Surrogate-model predictions

Cu(001) on Sc2Si2O7(110) (thortveitite structure) by ML-r2SCAN+rVV10 (remark: this method failed a lab check: a work of adhesion's change between two substrates) => work of separation 0.8 J/m²
Y(0001) on IrSi(011) (MnP structure) by ML-r2SCAN+rVV10 (remark: this method has passed no lab check, and failed one on pairs that react) => work of separation 3.9 J/m²
I41/amd Zr9S2(101) on P4mm BaTiO3(210) by ML-r2SCAN+rVV10 (remark: this method failed a lab check: work of separation) => work of separation 2.5 J/m²
cubic Si(110) covered by rhombohedral NiS(112̄0) by ML-r2SCAN+rVV10 (remark: this method failed a lab check: work of separation) => work of separation 2.4 J/m²
trigonal BeF₂(101̄0) covered by tetragonal FeNi(100) by ML-r2SCAN+rVV10 (remark: this method failed a lab check: work of separation) => work of separation 0.8 J/m²
orthorhombic Zr₂Se(110) covered by fcc Cu(110) by ML-r2SCAN+rVV10 => work of separation 3.2 J/m²
C2/c MgGeO3(11-1) on C2/m As2Te3(100) by ML-r2SCAN+rVV10 => work of separation 0.3 J/m²
P-31c Ti3O(0001) on Fm-3m Li2O(111) by ML-r2SCAN+rVV10 (remark: this method failed a lab check: work of separation) => work of separation 1.1 J/m²
C15 HfMo₂(111) covered by fcc Au(100) by ML-r2SCAN+rVV10 => work of separation 4.2 J/m²
hexagonal ZnO(101̄0) covered by tetragonal HfO₂(101) by ML-r2SCAN+rVV10 => work of separation 1.4 J/m²
tetragonal PbClF(001) covered by hexagonal SrAs(101̄0) by ML-r2SCAN+rVV10 => work of separation 0.8 J/m²
Cu(001)/HfSi(111) (FeB structure) interface by ML-r2SCAN+rVV10 (remark: this method has passed no lab check, and failed one on pairs that react) => work of separation 3 J/m²
orthorhombic Li₂PdO₂(001) covered by cubic CdS(100) by ML-r2SCAN+rVV10 => work of separation 0.7 J/m²
I41/amd Mo2N(001) on P-4m2 CdZnTe2(112) [zincblende (110)] by ML-r2SCAN+rVV10 (remark: this method failed a lab check: work of separation) => work of separation 1.5 J/m²
orthorhombic Pd₃Te₂(021) covered by hexagonal La(0001) by ML-r2SCAN+rVV10 => work of separation 3 J/m²
tetragonal Si₃Ge(110) [diamond structure (100)] covered by tetragonal BiOBr(001) by ML-r2SCAN+rVV10 => work of separation 0.3 J/m²